# Predictions of a model fitted to DFT for known or invented materials

Formula; Symmetry; System; Functional; Remark; Result
CaAlO(BO3); Ccc2; Ni_Ca defect; ML-r²SCAN with HSE06 band edges; further charges may be stable; acceptor level (0/-) above E_v 5.13 eV
Cu2NiWS6(21-1) surface; P2/c; -; ML-r²SCAN+rVV10; -; E_vac − E_F 5.75 eV
PbHfO3/PbHfxSn1−xO3 (x = 0.75) interface, (001) orientation, at the in-plane lattice constant of SrTiO3; -; -; an ML model of a dielectric-dependent hybrid+SOC; this method failed a lab check; hole barrier from PbHfO3 into PbHf0.75Sn0.25O3 0.19 eV
Pb(111) (Fm-3m) on Sc2S3(001) (Fddd); -; -; ML-r²SCAN+rVV10; this method failed a lab check; work of separation 0.54 J/m2